Li4SrCaGe2O8 [Pbcm]; ML-r2SCAN; hole mass: 3.9 m_e
La2O9Si3 [P-1], silicon vacancy hopping, ion charge: 3, path: the easiest; ML-HSE06 on a learned potential's paths; migration barrier: 2.12 eV